Estimates, from a fitted model

Columns: ML-estimated Debye temperature θ_D [K]; ML-estimated melting point T_m [K]
YNiBO, 509 1900
Co2GeOs, 342 1500
EuFe2Ge2, 292 1400
Al3CrCo2Cu, 510 1400
Ho₀.₉₉Y₀.₀₁Ga₅V, 355 1300
Au0.6Pt0.4Te2, 185 1100
TbPt2Nb2C, 286 2200
TaMo₂ (Fd3̄m, #227), 340 2800
Ru₀.₁₅Pt₀.₈₅, 259 1700
Sc₀.₉Tb₀.₁Ga₂, 359 1400
Er0.3Ho0.7, 187 1600
Nb₅N₄, 553 2500
Al3Co2Bi9, 136 630
BaPd3, 218 1500
Rh1.08Ge0.95B0.05, 346 1500
Ir0.6975Co0.2325Te2 (Pa-3), 236 1400
CaHf, 194 1500
PrCo₁.₆₂Ru₀.₁₈As₂, 306 1500
GdPt₂P₂, 257 1800
Yb₀.₉₅Li₀.₀₅Ru₁.₈₄As₂, 260 1700
Fe₂Se₈Mo₄, 259 1400
Li₀.₃TaS₁.₅Se₀.₅, 241 1600
F₆MnTi, 335 910
CeMgZn₄, 287 1200